Note: every value here is a machine-learned estimate of the named method's result; none was calculated or measured. Some random noise has been added.

The ML-predicted HSE06 prediction for the binding energy (separated minus paired, all defects neutral) of one Cu atom in an interstitial position taken up by the S monovacancy in ZnS (F-43m) is 2.5 eV.
In ML-predicted HSE06, the neutral-pair binding energy associated with a single Cu atom replacing W paired with the N_Se substitutional defect at nearest-neighbour distance in bulk 2H-WSe2 is 0.40 eV.
This section concerns the Pt_i defect and W at an interstitial site on neighbouring sites in anatase TiO2, whose pair binding energy (energy of the isolated neutral defects minus that of the neutral pair) in ML-predicted HSE06 is 0.5 eV.
At the ML-predicted HSE06 level, the binding energy (neutral pair relative to its separate neutral parts, positive if bound) for the nearest-neighbour pair of substitutional Cr on the W site and one Sc atom adsorbed on the sheet in monolayer WSe2 is 1.3 eV.
With the ML-predicted HSE06 functional, the neutral binding energy (referenced to the two isolated neutral defects, positive if pairing is favoured) for Ge on the In sublattice with an extra Au atom between lattice sites as its nearest neighbour in In2O3 works out to about 0.7 eV.
According to ML-predicted HSE06, the binding energy (separated minus paired, all defects neutral) for the P_O substitutional defect immediately neighbouring a single B interstitial in HfO2 (Pca21) equals 3.7 eV.
Modelling a complex of the Na_i defect and the V_N defect at nearest-neighbour separation in BN (F-43m) with ML-predicted HSE06, one finds that the pairing energy (isolated neutral defects minus neutral pair, positive if bound) is 7.7 eV.
For the Ti-on-Be substitution immediately neighbouring an extra C atom between lattice sites in wurtzite BeO, the ML-predicted HSE06 neutral-state binding energy is about 3.7 eV.
In the case of LaAlO3 (R-3c) with an extra Ti atom between lattice sites sitting right next to the Cl_i defect, the binding energy (neutral pair relative to its separate neutral parts, positive if bound) from ML-predicted HSE06 is about 4.4 eV.
This section concerns interstitial Zr immediately neighbouring the Sc-on-Cu substitution in Cu2O (Pn-3m), whose association energy (energy released on pairing, with all species neutral) in ML-predicted HSE06 is about 1.9 eV.
Using ML-predicted HSE06, we find that the neutral-state binding energy for P on the O sublattice with the Ag_Sn substitutional defect as its nearest neighbour in rutile SnO2 is 3.0 eV.
